# Approximate values from a learned model (not calculations)

crystal & symmetry & theory & energy separation between the two lowest conduction bands [eV] \\
\hline
triclinic Cu2P2W6Se9S9 & P1 & ML-r²SCAN+rVV10 & 0.23 \\
C4H5CdN3O6 & P21/c & ML-r²SCAN+rVV10 & 0.00 \\
rhombohedral lead zinc platinum oxide Pb3ZnPtO6 & R-3c & ML-r²SCAN & 0.06 \\
C12H22N4O2 & Fdd2 & ML-r²SCAN+rVV10 & 0.02 \\
orthorhombic BaSr3SiAs4 & I222 & ML-r²SCAN+rVV10 & 0.47 \\
Sr3Tl2WO9 & Immm & ML-r²SCAN & 0.94 \\
monoclinic rubidium thorium titanium oxide Rb2ThTi3O9 & P2/c & ML-r²SCAN & 0.02 \\
monoclinic GaBiAs4PbO11 & C2 & ML-r²SCAN & 0.38 \\
triclinic Ba5SrTe2O12 & P-1 & ML-r²SCAN+rVV10 & 0.40 \\
orthorhombic Na4Ti2In2Ag4SeS10 & C222 & ML-r²SCAN+rVV10 & 0.07 \\
orthorhombic cadmium magnesium tungsten nitride Cd2MgWN4 & Fddd & ML-r²SCAN & 0.52 \\
monoclinic SrTi(AsO4)2 & C2/c & ML-r²SCAN & 0.07 \\
C5H11O6N & P-1 & ML-r²SCAN+rVV10 & 0.09 \\
triclinic barium strontium indium telluride BaSrIn4Te8 & P-1 & ML-r²SCAN+rVV10 & 0.28 \\
orthorhombic silver cadmium cobalt fluoride AgCdCoF5 & Imma & ML-r²SCAN & 2.69 \\
C3H6ClLiN2 & P21/c & ML-r²SCAN+rVV10 & 0.01 \\
monoclinic MgSrP2O7 & P21/c & ML-r²SCAN & 0.93 \\
K2SrThSe4 & P2/m & ML-r²SCAN+rVV10 & 0.70 \\
orthorhombic lithium bismuth sulfide LiBiS2 & Pnma & ML-r²SCAN & 0.00 \\
orthorhombic AsOF3 & P212121 & ML-r²SCAN+rVV10 & 0.95 \\
hexagonal Tb3AuSiSe7 & P63 & ML-r²SCAN & 0.38 \\
AgTaO(TeO3)2 & P2/m & ML-r²SCAN+rVV10 & 0.03 \\
orthorhombic SiNF & Pca21 & ML-r²SCAN+rVV10 & 0.96 \\
rhombohedral cesium lithium zinc bromide CsLiZn2Br6 & R-3 & ML-r²SCAN+rVV10 & 0.91 \\
rhombohedral barium cerium manganese sulfide Ba3CeMnS6 & R-3c & ML-r²SCAN+rVV10 & 0.01 \\
triclinic C32H34N2O2Se2 & P-1 & ML-r²SCAN+rVV10 & 0.07 \\
monoclinic Pr3NTe3 & C2/m & ML-r²SCAN+rVV10 & 0.40 \\
NaHC4O4F2 & Pbcm & ML-r²SCAN+rVV10 & 0.02 \\
orthorhombic Ga2GeO5 & Pnnm & ML-r²SCAN & 2.23 \\
RbTlGeSeS2 & C2/m & ML-r²SCAN+rVV10 & 0.58 \\
triclinic C15H16Cl2N2Pd & P-1 & ML-r²SCAN+rVV10 & 0.09 \\
triclinic Ba2Sr2BeCuO6 & P-1 & ML-r²SCAN & 2.02 \\